These calculated values have been blurred a little, so none is exact

Crystal  Space group  System  Functional  Remark  Result
GaSb  -  vacancy-assisted Zr on Ga sites (with V_Ga) carrying total charge -2, zinc-blende  approximate HSE06  -  activation energy for migration (at least along [1 2 -1]) 2.08 eV
GeO2  P42/mnm  Cu migration by the interstitial mechanism, rutile, charge +2, unpaired electrons: 1  approximate r2SCAN  -  diffusion barrier (along [0 0 1]) 0.4 eV
ZnS  -  Al on Zn moving with a neighbouring V_Zn in charge state -1, zinc-blende  approximate r2SCAN  -  kinetic barrier to long-range diffusion (in all three dimensions) 1.71 eV
polar orthorhombic HfO2  -  Mg substituting Hf and migrating via a Hf vacancy, q = -6  approximate r2SCAN  The guest and the vacancy have formal charges of one sign, so they may repel, and be kept together only by the definition  migration barrier (along [0 0 1]) 1.94 eV
GaAs  -  Mn atom at an interstitial site in charge state +2, zinc-blende, unpaired electrons: 5  approximate r2SCAN  -  migration enthalpy (in all three dimensions) 0.94 eV
silicon  -  As interstitial with charge +1  approximate HSE06  In r2SCAN a form with the displaced host atom further from the guest, or the host further rearranged, lies up to 0.1 eV below the lowest compact form  migration barrier (in all three dimensions) 0.31 eV